{"formula": "Ge₀.₀₇Si₀.₁₁Se₀.₅₃S₀.₂₉ glass", "xc": "ML-r²SCAN+D3", "remark": "a learned potential made the glass", "formation energy [eV atom⁻¹]": -0.17}